Predictions of a model fitted to DFT for materials that may not exist

Pt₂AgS₄ (P2/m), calculated at 300 K
functional: ML-r2SCAN
kL (no isotope scattering): 4.5 W m-1 K-1

junction between In₀.₅Al₀.₀₆₂₅Ga₀.₄₃₇₅As and In₀.₅Al₀.₅As₀.₈₇₅Sb₀.₁₂₅ grown on GaSb(001)
functional: ML-HSE06 + spin-orbit coupling
remark: this method failed a lab check
conduction band offset of In₀.₅Al₀.₅As₀.₈₇₅Sb₀.₁₂₅ with respect to In₀.₅Al₀.₀₆₂₅Ga₀.₄₃₇₅As: 0.45 eV